Calculated results with some random noise added

approximate HSE06 predicts that Hf on Al's site next to Si on Al's site in α-Al2O3 (remark: Hf_Al–Si_Al(-4) can rearrange into a lower defect; some electrons of Hf_Al–Si_Al(-4) may be the host's own) has a thermodynamic -2/-4 level above the valence band of 8.54 eV.
approximate HSE06 predicts that C on O's site next to Zr on Hf's site in ferroelectric orthorhombic HfO2 has a +3/+1 level, VBM-referenced of 1.94 eV.